Estimates, from a fitted model

For each compound: ML-estimated band-gap energy [eV]; ML-estimated characteristic Debye temperature [kelvin]
Ni₇Sb₁.₉₂Nb₀.₀₈O₁₂, 2.84 535
Ca₀.₉₈Eu₀.₀₂Zn₂P₂, 1.72 395
Sn₀.₉In₀.₁Te, 0.26 190
Al2PdGe2S6O, 2.41 270
Mn₆Ba₅Si₅N₁₄, 2.16 429
CdGe₀.₉₆Si₀.₀₄As₂, 0.65 246
ZnMgTe₂, 2.70 207
BaGa2Te2Se2, 1.94 184
LiGa₀.₉₈Al₀.₀₂S₂, 4.03 360
In2CuS4, 1.09 252
Cu₂CsCl₅, 2.42 152
K₀.₈Cs₀.₂Sn₄P₃O₁₂, 3.54 275
Ho6Pd2S13, 1.34 280
K₃Y₀.₉₉Ce₀.₀₁As₂Se₈, 1.69 164
PPd₀.₉₆Zn₀.₀₄S, 1.36 291
SrKB₅S₉, 3.05 277
Tl2Fe3Te3.92O0.08, 0.44 141
AgAl₀.₈Ga₀.₂Te₂, 1.97 184
Au₀.₇K₀.₃AlSe₂, 2.28 162
CdTeSb₀.₀₀₄P₀.₀₀₆, 1.48 158
Ba₀.₄Sr₀.₆Te, 3.29 190
BeCu2Pb0.1Sn0.9Se4, 1.20 265
Ga₂Na₂Te₃Se, 1.55 173
AgZn₂.₉₉Cd₀.₀₁GaS₅, 2.89 303
FeScB₂O₆, 2.88 686
CsGe₂P₃, 1.34 258
iridium triselenide, 0.64 277
AgAl₂LiTe₄, 2.47 196
V₂K₄S₁₁, 1.80 220
Ba₀.₉Sr₀.₁Te₂P₄, 1.27 211
In₀.₉₆Cr₀.₀₄Ag₁.₇₅Sb₅.₇₅Se₁₁, 0.90 171
Ge₀.₇₃Sn₀.₂₇O₂, 4.20 654